Surrogate-model predictions

Task: estimate the ML-predicted r2SCAN+rVV10 result for Hf (0001)/B-terminated AlB2 (0001) (aluminium diboride structure) (remark: this method has passed no lab check, and failed one on pairs that react).
Answer: work of separation W_sep 5.33 J/m2

Q: What does ML-predicted r2SCAN+rVV10 give for TbZn (100) [Pm-3m]/Nb3Al2C (100) [P4132]?
A: The work of separation W_sep is 3.47 J/m2.

Q: What does ML-predicted r2SCAN+rVV10 give for I4/mcm Hf2Si(211) on Im-3m Ta(110)?
A: The work of separation W_sep is 4.62 J/m2.

Task: estimate the ML-predicted r2SCAN+rVV10 result for LuPd (100) [Pm-3m]/ZnTe (100) [F-43m] (remark: this method failed a lab check: work of separation).
Answer: work of separation W_sep 1.83 J/m2

Q: What does ML-predicted r2SCAN+rVV10 give for ZnCO3 (10-14) [R-3c]/Bi2O2Te (112) [I4/mmm]?
A: The work of separation W_sep is 0.45 J/m2.

Q: What does ML-predicted r2SCAN+rVV10 give for Fm-3m ThP(100) on Amm2 BaTiO3(010) (remark: this method failed a lab check: work of separation)?
A: The work of separation W_sep is 1.56 J/m2.

Task: estimate the ML-predicted r2SCAN+rVV10 result for NbPd3 (112) [I4/mmm]/HfW2 (110) [Fd-3m].
Answer: work of separation W_sep 4.41 J/m2

Task: estimate the ML-predicted r2SCAN+rVV10 result for NbPd3 (101) [I4/mmm]/V8N (100) [P42/mnm].
Answer: work of separation W_sep 4.82 J/m2

Task: estimate the ML-predicted r2SCAN+rVV10 result for HoTl (100) [Pm-3m]/RuO2 (100) [P42/mnm].
Answer: work of separation W_sep 5.49 J/m2

Task: estimate the ML-predicted r2SCAN+rVV10 result for I41md NbP(101) on Fm-3m Fe3Si(110).
Answer: work of separation W_sep 3.46 J/m2

Q: What does ML-predicted r2SCAN+rVV10 give for InN (10-10) [P63mc]/RbTmS2 (0001) [R-3m]?
A: The work of separation W_sep is 0.38 J/m2.

Q: What does ML-predicted r2SCAN+rVV10 give for Mg2GeO4 (110) [Fd-3m]/ZnGa2O4 (110) [Fd-3m]?
A: The work of separation W_sep is 4.15 J/m2.

Q: What does ML-predicted r2SCAN+rVV10 give for Na (110)/Ti-terminated Ti3SiC2 (0001) (312 MAX structure) (remark: this method has passed no lab check, and failed one on pairs that react)?
A: The work of separation W_sep is 1.29 J/m2.

Task: estimate the ML-predicted r2SCAN+rVV10 result for SrY2O4 (101) [Pnma]/AlN (11-20) [P63mc].
Answer: work of separation W_sep 1.52 J/m2

Task: estimate the ML-predicted r2SCAN+rVV10 result for I4/mmm Y2BiO2(101) on P63/mcm Zr5Si3(0001).
Answer: work of separation W_sep 2.31 J/m2

Task: estimate the ML-predicted r2SCAN+rVV10 result for CoF2 (100) [P42/mnm]/AgScO2 (01-12) [R-3m].
Answer: work of separation W_sep 1.02 J/m2

Q: What does ML-predicted r2SCAN+rVV10 give for ZrSiS (001) [P4/nmm]/TiN (100) [Fm-3m]?
A: The work of separation W_sep is 0.91 J/m2.

Task: estimate the ML-predicted r2SCAN+rVV10 result for I41/amd TbAsO4(100) on Cmcm CaSO4(001).
Answer: work of separation W_sep 0.91 J/m2

Q: What does ML-predicted r2SCAN+rVV10 give for Pm-3m LiTl(111) on C2/m Pt3Si(11-1)?
A: The work of separation W_sep is 2.34 J/m2.

Task: estimate the ML-predicted r2SCAN+rVV10 result for LaRh (010) [Cmcm]/ZnSe (110) [F-43m] (remark: this method failed a lab check: work of separation).
Answer: work of separation W_sep 1.04 J/m2

Task: estimate the ML-predicted r2SCAN+rVV10 result for InGaAs2 (001) [P-4m2] [zincblende (100)]/SrO2 (001) [I4/mmm].
Answer: work of separation W_sep 0.57 J/m2

Task: estimate the ML-predicted r2SCAN+rVV10 result for CsPbF3 (100) [Pm-3m]/IrF3 (10-14) [R-3c].
Answer: work of separation W_sep 1.3 J/m2

Task: estimate the ML-predicted r2SCAN+rVV10 result for Fm-3m Al(111) on I-42d CuAlTe2(110) (remark: this method failed a lab check: work of separation).
Answer: work of separation W_sep 0.74 J/m2

Task: estimate the ML-predicted r2SCAN+rVV10 result for MgTe (10-10) [P63mc]/Li3As (10-10) [P63/mmc].
Answer: work of separation W_sep 0.68 J/m2